ML-HSE06 hybrid DFT predicts that CrRhW₂O₉ in P1, triclinic has a predicted band gap E_g of 2.47 eV.

ML-HSE06 hybrid DFT predicts that Zr₃Zn₂Fe₂W₂O₁₇ in P1̄, triclinic has a predicted band gap E_g of 3.57 eV.

ML-HSE06 hybrid DFT predicts that Ti₅O₂ in P6₃/mmc, hexagonal has a predicted band gap E_g of 0.00 eV.

ML-HSE06 hybrid DFT predicts that SiSn₇O₁₆ in Fmmm, orthorhombic has a predicted band gap E_g of 2.94 eV.

ML-HSEsol predicts that Li₂BeGeS₄ in I4̄2m, tetragonal has a predicted band gap E_g of 3.19 eV.

ML-GW (G₀W₀@r2SCAN) gives ZrTi₄SnO₁₂ in Cm, monoclinic a predicted band gap E_g of 4.26 eV.

ML-HSE06 hybrid DFT predicts that BaLa2Nb2ZnO10 in P63/mmc has a predicted band gap E_g of 4.33 eV.

ML-HSE06 hybrid DFT predicts that C₁₃H₁₂CrO₅ in P1̄, triclinic has a predicted band gap E_g of 3.85 eV.

ML-HSE06 hybrid DFT gives NaAgPuTe₃ in Cmcm, orthorhombic a predicted band gap E_g of 0.18 eV.

ML-HSE06 hybrid DFT predicts that RbSrAs₃ in C2/m, monoclinic has a predicted band gap E_g of 1.14 eV.

ML-HSE06 hybrid DFT predicts that Hf₃TaAlNi₄B₃ in F4̄3m, cubic has a predicted band gap E_g of 0.00 eV.

ML-HSE06 hybrid DFT predicts that C₁₃H₂₁Cl₂FN₂Pd in P1̄, triclinic has a predicted band gap E_g of 4.09 eV.

ML-HSE06 hybrid DFT predicts that Tl₃Mg₂PaS₆ in C2/m, monoclinic has a predicted band gap E_g of 2.22 eV.

ML-GW (G₀W₀@r2SCAN) gives CuMnO2 in C2/m a predicted band gap E_g of 1.45 eV.

ML-HSE06 hybrid DFT gives Mg₄Ga₂Ag₃Pd₅Au₆ in Cm, monoclinic a predicted band gap E_g of 0.00 eV.

ML-HSE06 hybrid DFT gives Th₄CrCuTe₇ in R3m, rhombohedral a predicted band gap E_g of 0.03 eV.

ML-HSE06 hybrid DFT predicts that Fe₃InIr₂O₉ in P6₃/mcm, hexagonal has a predicted band gap E_g of 1.15 eV.

ML-HSE06 hybrid DFT predicts that Fr2PdH4 in I4/mmm has a predicted band gap E_g of 3.67 eV.

ML-HSE06 hybrid DFT gives SnC5ONH4SCl in P-1 a predicted band gap E_g of 3.19 eV.

ML-HSE06 hybrid DFT gives LuYMo₂O₈ in C2/c, monoclinic a predicted band gap E_g of 1.64 eV.

ML-evGW0 gives Sm₂SnPbO₇ in Fd3̄m, cubic (remark: 4f levels left out) a predicted band gap E_g of 3.76 eV.

ML-HSE06 hybrid DFT gives Rb₃TbF₆ in Fm3̄m, cubic (remark: 4f levels left out) a predicted band gap E_g of 7.61 eV.

ML-HSE06 hybrid DFT predicts that Tl₂LiCuCl₄ in Imma, orthorhombic has a predicted band gap E_g of 3.00 eV.

ML-HSE06 hybrid DFT gives SrZnGa₄Sn₄ in R3̄m, rhombohedral a predicted band gap E_g of 0.00 eV.

ML-HSE06 hybrid DFT gives CoNi₂Sn₄ in C2/m, monoclinic a predicted band gap E_g of 0.00 eV.

ML-HSE06 hybrid DFT gives IrTaNbO₇ in Cc, monoclinic a predicted band gap E_g of 1.10 eV.

ML-HSE06 hybrid DFT predicts that CuPtBr6 in C2/m has a predicted band gap E_g of 1.43 eV.

ML-HSE06 hybrid DFT gives NbVO₅ in Pmn2₁, orthorhombic a predicted band gap E_g of 3.23 eV.

ML-HSE06 with spin-orbit coupling predicts that Ba₃Pr₃Mn₂Sn₄S₁₈ in P2₁, monoclinic (remark: 4f levels left out) has a predicted band gap E_g of 1.49 eV.

ML-HSE06 hybrid DFT gives Rb₂Co₂CuTe₄O₁₆ in C2/m, monoclinic a predicted band gap E_g of 2.39 eV.

ML-HSE06 hybrid DFT predicts that Fe₄TcSb₂P in I4/mcm, tetragonal has a predicted band gap E_g of 0.00 eV.

ML-HSE06 hybrid DFT predicts that CaGa₄Te₇ in Pmn2₁, orthorhombic has a predicted band gap E_g of 1.85 eV.